Approximate values from a learned model for known or invented materials (not calculations):

Calculations on an O vacancy defect (Vac$_{\mathrm{O}}$) in hexagonal Ga$_2$SiO$_5$ [P6$_3$/mmc] (in the growth that favours it most) with ML-r2SCAN with HSE06 band edges (remark: further charges may be stable) yield a formation energy with the Fermi level at midgap of 0.5 eV.
Calculations on Al vacancy in LaDyAl2O6 [Pmn21] (in the growth that favours it most) with ML-r2SCAN with HSE06 band edges (remark: further charges may be stable) yield a formation energy with the Fermi level at midgap of 0.1 eV.
Calculations on a N dopant on an O site (N$_{\mathrm{O}}$) in rhombohedral Hf$_7$Ca$_2$O$_{16}$ [R$\bar{3}$] (in the growth that favours it most) with ML-r2SCAN with HSE06 band edges (remark: further charges may be stable) yield a formation energy with the Fermi level at midgap of 0.9 eV.
With ML-r2SCAN with HSE06 band edges, we obtain for a N dopant on an O site (N$_{\mathrm{O}}$) in rhombohedral scandium borate [R$\bar{3}$c] (in the growth that favours it most) (remark: further charges may be stable) a formation energy with the Fermi level at midgap of 2.3 eV.
With an ML model of the study of a defect (r2SCAN+rVV10, against HSE06's band edges, with one trapped carrier's self-interaction removed), we obtain for a Mo dopant on an As site (Mo$_{\mathrm{As}}$) in orthorhombic SnAs$_2$N$_4$ [Pna2$_1$] (remark: further charges may be stable) a defect formation energy for a midgap Fermi level, minimized over the allowed atomic chemical potentials of 2.3 eV.
With ML-r2SCAN with HSE06 band edges, we obtain for a Se self-interstitial (Se$_{\mathrm{i}}$) in orthorhombic TiCa$_2$Se$_4$ [Pbam] (in the growth that favours it most) (remark: further charges may be stable) a formation energy with the Fermi level at midgap of 0.9 eV.
Calculations on interstitial H in As2Te3 [R-3m] with an ML model of the study of a defect (r2SCAN+rVV10, against HSE06's band edges) (remark: further charges may be stable) yield a defect formation energy for a midgap Fermi level, minimized over the allowed atomic chemical potentials of 1.5 eV.
With ML-r2SCAN with HSE06 band edges, we obtain for a Se dopant on a Ge site (Se$_{\mathrm{Ge}}$) in tetragonal PtFeTa$_2$Ge$_2$ [I$\bar{4}$2d] (in the growth that favours it most) (remark: further charges may be stable) a formation energy with the Fermi level at midgap of 2.1 eV.
Calculations on a Cd vacancy defect (Vac$_{\mathrm{Cd}}$) in orthorhombic ZnCd$_2$S$_3$ [Cmc2$_1$] (in the growth that favours it most) with ML-r2SCAN with HSE06 band edges (remark: further charges may be stable) yield a formation energy with the Fermi level at midgap of 2.0 eV.
Calculations on an O dopant on a S site (O$_{\mathrm{S}}$) in hexagonal GaNiLa$_3$S$_7$ [P6$_3$] (in the growth that favours it most) with ML-r2SCAN with HSE06 band edges (remark: further charges may be stable) yield a formation energy with the Fermi level at midgap of 1.0 eV.
Calculations on a Pt dopant on a Ga site (Pt$_{\mathrm{Ga}}$) in monoclinic Ga$_2$Ag$_2$SeS$_3$ [C2] with an ML model of the study of a defect (r2SCAN, against HSE06's band edges, with one trapped carrier's self-interaction removed) (remark: further charges may be stable) yield a defect formation energy for a midgap Fermi level, minimized over the allowed atomic chemical potentials of 2.3 eV.
Calculations on a Zn interstitial (Zn$_{\mathrm{i}}$) in orthorhombic Tm$_2$BaO$_4$ [Pnma] with an ML model of the study of a defect (r2SCAN, against HSE06's band edges) (remark: further charges may be stable) yield a defect formation energy for a midgap Fermi level, minimized over the allowed atomic chemical potentials of 2.4 eV.
Calculations on a F vacancy in GaSO3Cl2F [P-1, No. 2] (at the defect's most favorable μ limit) with ML-r2SCAN with HSE06 band edges (remark: further charges may be stable) yield a formation energy with the Fermi level at midgap of 1.4 eV.
With ML-r2SCAN with HSE06 band edges, we obtain for an Al vacancy defect (Vac$_{\mathrm{Al}}$) in cubic Al$_3$GaAs$_4$ [P$\bar{4}$3m] (in the growth that favours it most) (remark: further charges may be stable) a formation energy with the Fermi level at midgap of 2.9 eV.
With ML-r2SCAN with HSE06 band edges, we obtain for a N dopant on an O site (N$_{\mathrm{O}}$) in tetragonal barium molybdate [I4$_1$/a] (in the growth that favours it most) (remark: further charges may be stable) a formation energy with the Fermi level at midgap of 2.4 eV.
With ML-r2SCAN with HSE06 band edges, we obtain for a H interstitial (H$_{\mathrm{i}}$) in rhombohedral BiYO$_3$ [R3c] (in the growth that favours it most) (remark: further charges may be stable) a formation energy with the Fermi level at midgap of 0.7 eV.
Calculations on a Sr dopant on a Rb site (Sr$_{\mathrm{Rb}}$) in hexagonal rubidium antimonide [P6$_3$/mmc] (in the growth that favours it most) with ML-r2SCAN+rVV10 with HSE06 band edges (remark: further charges may be stable) yield a formation energy with the Fermi level at midgap of -0.1 eV.
With an ML model of the study of a defect (r2SCAN, against HSE06's band edges), we obtain for interstitial Cu in Al4GeO8 [C2/m] (remark: further charges may be stable) a defect formation energy for a midgap Fermi level, minimized over the allowed atomic chemical potentials of 1.7 eV.
Calculations on a H interstitial (H$_{\mathrm{i}}$) in monoclinic gallium telluride [C2/m] with an ML model of the study of a defect (r2SCAN+rVV10, against HSE06's band edges) (remark: further charges may be stable) yield a defect formation energy for a midgap Fermi level, minimized over the allowed atomic chemical potentials of 1.6 eV.
Calculations on antisite Mg on the Rb sublattice (Mg$_{\mathrm{Rb}}$) in monoclinic Mg$_3$Rb$_2$Te$_4$ [Pm] (in the growth that favours it most) with ML-r2SCAN+rVV10 with HSE06 band edges (remark: further charges may be stable) yield a formation energy with the Fermi level at midgap of 0.9 eV.
Calculations on a S vacancy defect (Vac$_{\mathrm{S}}$) in cubic Mg$_4$Se$_3$S [P$\bar{4}$3m] (in the growth that favours it most) with ML-r2SCAN with HSE06 band edges (remark: further charges may be stable) yield a formation energy with the Fermi level at midgap of 1.2 eV.
With ML-r2SCAN with HSE06 band edges, we obtain for an Al dopant on a Si site (Al$_{\mathrm{Si}}$) in monoclinic MgCu$_2$SiTeSe$_3$ [Cm] (in the growth that favours it most) (remark: further charges may be stable) a formation energy with the Fermi level at midgap of 0.0 eV.
With an ML model of the study of a defect (r2SCAN, against HSE06's band edges), we obtain for a Be dopant on an Al site (Be$_{\mathrm{Al}}$) in tetragonal Al$_2$ZnCuSi$_3$BN$_8$ [P$\bar{4}$] (remark: further charges may be stable) a defect formation energy for a midgap Fermi level, minimized over the allowed atomic chemical potentials of -0.3 eV.
With ML-r2SCAN+rVV10 with HSE06 band edges, we obtain for a Cr dopant on a Cu site (Cr$_{\mathrm{Cu}}$) in monoclinic Al$_2$Cu$_2$Te$_3$S [C2] (in the growth that favours it most) (remark: further charges may be stable) a formation energy with the Fermi level at midgap of 1.4 eV.